Estimates, from a fitted model

Columns: ML-estimated highest phonon frequency [cm^-1]; ML-estimated mean atomic volume [Å³]
Ge2Te6Pt3 = 214 24.3
cubic Co0.92Mn0.08Fe2O4 (No. 227) = 658 10.56
LiBaCs2C6O6 = 2002 16.56
Ba3Si2O7 = 984 16.23
K3BiN6O18 = 1523 14.20
SbH2N = 2442 14.43
YRbF4 = 431 16.74
KC2N2Br = 2151 22.4
ZnYRbCO5 = 1415 13.66
BeH8SBr8 = 2244 21.1
Hg2P2Se5S = 536 25.5
InLu3C = 376 21.3
Au2NiK = 241 22.8
GeS1.7Se0.3 = 437 25.2
KLa4Mo2RhO14 = 877 14.28
EuTeSe3 = 223 27.3
Cs3PdO8 = 901 19.55
Ni2GeC8O8 = 2051 16.29
V2MnBaO8 = 919 13.94
Nb3SiC = 636 14.31
K2ReCl9 = 387 27.5
C2Cs2Nb (P-3m1) = 1156 28.6
AlDy3O6 = 742 13.23
Sr2Fe0.7Ni0.3TeO6 = 758 12.46